Learned estimates of DFT results (not first-principles results):

Zn<sub>2</sub>ScTaO<sub>6</sub> [R3, no. 146] by ML-r2SCAN -> sub-gap reflectivity R 0.135
NH<sub>4</sub>CaCl<sub>3</sub> [P-1, no. 2] by ML-HSE06 -> sub-gap reflectivity R 0.0553
CaSn2O5 [C2/c] by ML-HSE06 -> sub-gap reflectivity R 0.095
MnCoSiO<sub>4</sub> [Pnma, no. 62] by ML-HSE06 -> sub-gap reflectivity R 0.088
HgAl2S4 [I-4] by ML-HSE06 -> sub-gap reflectivity R 0.148
NaAc<sub>2</sub>(SO<sub>4</sub>)<sub>2</sub>F<sub>3</sub> [C2/c, no. 15] by ML-r2SCAN -> sub-gap reflectivity R 0.0584
Co<sub>2</sub>(SeO<sub>3</sub>)F<sub>2</sub> [Pnnm, no. 58] by ML-r2SCAN+U and HSE06 -> sub-gap reflectivity R 0.077
Bi<sub>4</sub>PoTe<sub>4</sub>Se [P2/m, no. 10] by ML-r2SCAN -> sub-gap reflectivity R 0.452